Surrogate-model predictions

Sr on Si's site next to Ti on Si's site in 4H-SiC in P63mc was studied in ML-HSE06, where its E_bind (Sr_Si⁰ + Ti_Si⁰ → (Sr_Si–Ti_Si)⁰, isolated defects minus complex) equals 0.36 eV. Ga on Mg's site next to interstitial Be in MgO in Fm-3m was studied in surrogate HSE06 (remark: shallow levels aren't counted), where its transition level (+1/−1) above Ev equals 6.01 eV. Within surrogate HSE06, the magnesium-fluorine pair (Mg_Ga–Fᵢ) in beta-gallia is found to have an E_bind (Fermi level at the host's own trapped hole's level, isolated defects minus complex) of 0.71 eV. The chlorine-vacancy pair (Cl_O–V_O) in sinoite (disilicon dinitride oxide) was studied in ML-predicted HSE06, where its E_bind (Cl_O⁻¹ + V_O⁰ → (Cl_O–V_O)⁻¹, isolated defects minus complex) equals 0.41 eV.